Estimates for ideal, clean interfaces

| formula | functional | remark | ideal work of separation [J/m²] |
|---|---|---|---|
| cubic Ir(110) with a tetragonal NbIr(100) overlayer | ML-estimated r²SCAN+rVV10 | - | 5.67 |
| tetragonal ZrO2(001) with an orthorhombic FeSe2(001) overlayer | ML-estimated r²SCAN+rVV10 | - | 0.94 |
| orthorhombic BaTiO3(100) with a tetragonal YB4(110) overlayer | ML-estimated r²SCAN+rVV10 | this method failed a lab check: work of separation | 2.68 |
| tetragonal LaOBr(001) with a rhombohedral CuGaO2(01-12) overlayer | ML-estimated r²SCAN+rVV10 | - | 0.36 |
| P-62m CaAgAs(10-10) on Fm-3m NaBr(100) | ML-estimated r²SCAN+rVV10 | - | 0.54 |
| cubic SrF2(111) with a rhombohedral Ni3Se2(10-11) overlayer | ML-estimated r²SCAN+rVV10 | this method failed a lab check: work of separation | 0.34 |
| tetragonal ZnAl2Se4(100) with a cubic KMgF3(100) overlayer | ML-estimated r²SCAN+rVV10 | - | 0.21 |
| Pnma NiGe(101) on I41/amd BaCu2O2(101) | ML-estimated r²SCAN+rVV10 | this method failed a lab check: work of separation | 1.04 |
| Fd-3m LuRh2(100) on Im-3m Mo(110) | ML-estimated r²SCAN+rVV10 | - | 4.37 |
| orthorhombic ZnSb(010) with a hexagonal TaB2(10-11) overlayer | ML-estimated r²SCAN+rVV10 | this method failed a lab check: work of separation | 1.33 |
| Na(110)–BeO(11−20) (wurtzite structure) interface | ML-estimated r²SCAN+rVV10 | this method failed a lab check: a work of adhesion's change between two substrates | 0.35 |
| 4H SiC(10-10) with a hexagonal Ti2AlN(0001) overlayer | ML-estimated r²SCAN+rVV10 | this method failed a lab check: work of separation | 4.6 |
| P-6m2 WN(0001) on Pmc21 AlInN2(010) [wurtzite (10-10)] | ML-estimated r²SCAN+rVV10 | this method failed a lab check: work of separation | 3.94 |
| R3m NiS(11-20) on Cmcm YSi(010) | ML-estimated r²SCAN+rVV10 | - | 2.46 |
| orthorhombic ScAlN2(110) [wurtzite (10-10)] with a cubic Au(110) overlayer | ML-estimated r²SCAN+rVV10 | this method failed a lab check: work of separation | 1.79 |
| cubic Cs2TeBr6(111) with a hexagonal BaAgP(0001) overlayer | ML-estimated r²SCAN+rVV10 | - | 0.77 |
| tetragonal CaO2(001) with a rhombohedral KLaTe2(10-14) overlayer | ML-estimated r²SCAN+rVV10 | - | 0.51 |
| rhombohedral MoS2(0001) with a cubic TmMg(100) overlayer | ML-estimated r²SCAN+rVV10 | this method failed a lab check: work of separation | 1.89 |
| cubic Mo3Si(100) with a trigonal Zr5Te6(11-20) overlayer | ML-estimated r²SCAN+rVV10 | - | 2.88 |
| Ce(111)–Si-terminated Mo5Si3(110) (W5Si3 structure) interface | ML-estimated r²SCAN+rVV10 | this method has passed no lab check, and failed one on pairs that react | 3.08 |
| monoclinic Te2O5(001) with an orthorhombic Mo2C(010) overlayer | ML-estimated r²SCAN+rVV10 | this method failed a lab check: work of separation | 2.31 |
| cubic SrSe(100) with a cubic Pb(100) overlayer | ML-estimated r²SCAN+rVV10 | this method failed a lab check: work of separation | 0.43 |
| cubic Pd16S7(110) with a hexagonal V2AlC(10-10) overlayer | ML-estimated r²SCAN+rVV10 | - | 2.63 |
| tetragonal CuGaS2(101) with a cubic Pb(100) overlayer | ML-estimated r²SCAN+rVV10 | this method failed a lab check: work of separation | 0.61 |
| cubic LaTe(100) with a cubic Nb(110) overlayer | ML-estimated r²SCAN+rVV10 | - | 1.88 |
| rhombohedral Cs2O(0001) with a cubic YbIn(110) overlayer | ML-estimated r²SCAN+rVV10 | this method failed a lab check: work of separation | 0.6 |
| tetragonal ZnSiAs2(110) with a cubic ZrRh3(110) overlayer | ML-estimated r²SCAN+rVV10 | this method failed a lab check: work of separation | 3.51 |
| tetragonal NbTe4(100) with a rhombohedral Pt2Te3(0001) overlayer | ML-estimated r²SCAN+rVV10 | - | 0.33 |
| hexagonal NdGa2(10-12) with a tetragonal CuAl2(211) overlayer | ML-estimated r²SCAN+rVV10 | - | 2.43 |
| trigonal BaMg2P2(0001) with a rhombohedral InGaZnO4(11-20) overlayer | ML-estimated r²SCAN+rVV10 | - | 1.91 |
| orthorhombic Nd2S3(101) with a rhombohedral RbNdS2(10-14) overlayer | ML-estimated r²SCAN+rVV10 | - | 0.82 |
| orthorhombic SrTa2O6(100) with a trigonal Ho2O2Se(01-11) overlayer | ML-estimated r²SCAN+rVV10 | - | 1.03 |